A fitted model's guesses for possibly hypothetical materials (not first-principles results)

Calculations on Ga migration by the interstitial mechanism in Ti4GeGa7 (space group I212121) (path: the easiest) with ML-r2SCAN on a learned potential's paths yield a migration energy ΔEm of 0.20 eV.